Approximate values: calculated results with some random noise added.

For vacancy-assisted diffusion of substitutional Pd on Ta sites in bcc Ta (Im-3m), we find the approximate r2SCAN solute-vacancy binding energy (positive if they attract) to be 0.26 eV.
The approximate r2SCAN value of the solute-vacancy binding energy (positive if they attract) for Cu migration by the vacancy mechanism in Ni (Fm-3m, fcc, on Ni's site, paired with a vacancy of Ni) is about 0.06 eV.
We report the approximate r2SCAN solute-vacancy binding energy (positive if they attract) for Mn migration by the vacancy mechanism in W (Im-3m, bcc, on W's site, paired with a vacancy of W) as 0.11 eV.
Result for vacancy-assisted diffusion of substitutional Sn on Al sites in fcc Al (Fm-3m), approximate r2SCAN level, solute-vacancy binding energy (positive if they attract): about 0.4 eV.
Within approximate r2SCAN, the solute-vacancy binding energy (positive if they attract) for vacancy-assisted diffusion of substitutional Cr on W sites in bcc W (Im-3m) (remark: The final single points moved r2SCAN's barrier by +0.25 eV, so it depends on the k-points, or on which electronic state a run finds) comes to about 0.07 eV.
Q: What is the approximate r2SCAN solute-vacancy binding energy (positive if they attract) for vacancy-assisted diffusion of substitutional Ni on Ag sites in fcc Ag (Fm-3m)? A: about -0.01 eV.
System: vacancy-assisted diffusion of substitutional Nb on Ir sites in fcc Ir (Fm-3m); functional: approximate r2SCAN; solute-vacancy binding energy (positive if they attract): about -0.11 eV.
Result for vacancy-assisted diffusion of substitutional vanadium on Ag sites in fcc Ag (Fm-3m), approximate r2SCAN level, solute-vacancy binding energy (positive if they attract): 0.10 eV.
Evaluating the solute-vacancy binding energy (positive if they attract) for vacancy-assisted diffusion of substitutional Sn on W sites in bcc W (Im-3m) with approximate r2SCAN gives about 0.95 eV.
Approximate r2SCAN predicts the solute-vacancy binding energy (positive if they attract) for vacancy-assisted diffusion of substitutional Pt on Al sites in fcc Al (Fm-3m) to be about 0.19 eV.
The approximate r2SCAN solute-vacancy binding energy (positive if they attract) for vacancy-assisted diffusion of substitutional Cr on Ta sites in bcc Ta (Im-3m) is 0.2 eV.
Evaluating the solute-vacancy binding energy (positive if they attract) for Ag migration by the vacancy mechanism in Cu (Fm-3m, fcc, on Cu's site, paired with a vacancy of Cu) with approximate r2SCAN gives 0.12 eV.
In approximate r2SCAN, the solute-vacancy binding energy (positive if they attract) associated with vacancy-assisted diffusion of substitutional Ga on Rh sites in fcc Rh (Fm-3m) is about 0.07 eV.
For vacancy-assisted diffusion of substitutional Pd on Ni sites in fcc Ni (Fm-3m), we find the approximate r2SCAN solute-vacancy binding energy (positive if they attract) to be 0.16 eV.
With approximate r2SCAN, the solute-vacancy binding energy (positive if they attract) for Co migration by the vacancy mechanism in Au (Fm-3m, fcc, on Au's site, paired with a vacancy of Au) is 0.05 eV.
